Estimated by a model fitted to DFT

## film of tetragonal CuAl2(110) on hexagonal MnSb(10-10)
surrogate r2SCAN+rVV10 results
ideal work of separation: 1.5 J m-2

## film of monoclinic Pt3Si(11-1) on B2 PrCd(111)
surrogate r2SCAN+rVV10 results
ideal work of separation: 3.7 J m-2

## film of cubic YH2(111) on orthorhombic KAuO2(001)
surrogate r2SCAN+rVV10 results
remark: this method failed a lab check: work of separation
ideal work of separation: 0.1 J m-2

## Fm-3m PmPo(100) on Pmmn CuTe(001)
surrogate r2SCAN+rVV10 results
ideal work of separation: 0.8 J m-2

## film of hexagonal Ta3AlC2(0001) on rutile-type RuO2(100)
surrogate r2SCAN+rVV10 results
ideal work of separation: 4.9 J m-2

## film of hexagonal Ru(0001) on trigonal HfS2(0001)
surrogate r2SCAN+rVV10 results
remark: this method failed a lab check: work of separation
ideal work of separation: 1.5 J m-2

## film of cubic CoAl(110) on cubic InP(110)
surrogate r2SCAN+rVV10 results
remark: this method failed a lab check: work of separation
ideal work of separation: 2.2 J m-2

## film of rhombohedral Y6WO12(01-12) on zircon-type YVO4(110)
surrogate r2SCAN+rVV10 results
ideal work of separation: 1.7 J m-2

## film of AlB2-type YbSi2(11-20) on trigonal MgI2(0001)
surrogate r2SCAN+rVV10 results
remark: this method failed a lab check: work of separation
ideal work of separation: 0.4 J m-2

## film of wurtzite-stannite Cu2ZnSiS4(110) on tetragonal LuPO4(110)
surrogate r2SCAN+rVV10 results
ideal work of separation: 0.6 J m-2

## film of rhombohedral CaPdF6(01-12) on rhombohedral CdCl2(0001)
surrogate r2SCAN+rVV10 results
ideal work of separation: 0.1 J m-2

## film of cubic Cu3Au(100) on tetragonal ThOTe(001)
surrogate r2SCAN+rVV10 results
remark: this method failed a lab check: work of separation
ideal work of separation: 1.1 J m-2

## film of hexagonal MoC(10-11) on rhombohedral Bi4Se3(0001)
surrogate r2SCAN+rVV10 results
ideal work of separation: 1.4 J m-2

## film of bct In(101) on hexagonal PtSn(10-11)
surrogate r2SCAN+rVV10 results
ideal work of separation: 2.4 J m-2

## Cmcm ZrTe5(010) on Cmcm La3TaO7(110)
surrogate r2SCAN+rVV10 results
remark: this method failed a lab check: work of separation
ideal work of separation: 0.4 J m-2

## film of cubic ScPd3(111) on cubic perovskite SrMnO3(111)
surrogate r2SCAN+rVV10 results
remark: this method failed a lab check: work of separation
ideal work of separation: 2.7 J m-2